These calculated values have been blurred a little, so none is exact.

Note that the approximate HSE06 + SOC Φ_Bn shift for substitutional P on Si site 4 of plane 3, with 4 Si nearest neighbors, in sample 14 of an amorphous Ti₀.₅₀Si₀.₅₀ contact to Si is about 0.0 eV.
Modelling the Sb dopant occupying Si site 1 in layer 3 of an amorphous Ti₀.₅₀(Si,Ge)0.50 contact to Si₀.₅Ge₀.₅ (3 Ge and 1 Si nearest neighbors, sample 7) with approximate r2SCAN (VASP, unrelaxed), one finds that the Φ_Bn shift is -0.97 eV.
Result for the in-film Ga-on-Si substitution with 6 Ti and 4 Si neighbours at the a-Ti₀.₅₀Si₀.₅₀-on-Si contact (site 20, wide sample 3), approximate HSE06 + SOC level, Φ_Bn shift: about 0.1 eV.
For the Φ_Bn shift for Sn for Si in plane 5 (site 1, with 4 Si as neighbours) at a contact of amorphous Mo0.33Si0.67 on Si, sample 3, the approximate r2SCAN (VASP, relaxed, force limit: 0.01, spin orbit: False) value is about -0.2 eV.
As for interstitial B in the amorphous film of an a-Ti₀.₅₀Si₀.₅₀/Si contact (site 2, 1 Ti and 3 Si neighbors, sample 1), the Φ_Bn shift with approximate r2SCAN (VASP, relaxed) comes out at 0.06 eV.
As for Sn_Si on the film side of the a-Ti₀.₆₂(Si,Ge)0.38/Si₀.₅Ge₀.₅ interface (sample 3, site 1, coordination: 4 Ti + 3 Ge), the Φ_Bn shift with approximate HSE06 (VASP, unrelaxed, k points: 2, spin orbit: False) comes out at about -0.01 eV.
